Rough figures, taken from calculations and perturbed at random

crystal; space group; case; method; remark; result
α-Al2O3; R-3c; Mg–Y defect pair (MgAl–YAl); approximate HSE06; -; (+/0) thermodynamic transition level above the valence band edge 0.15 eV
monoclinic HfO2; -; In–La defect pair (InHf–LaHf); approximate HSE06; the host may rearrange around In_Hf–La_Hf(0); (0/2-) thermodynamic transition level above the valence band edge 0.98 eV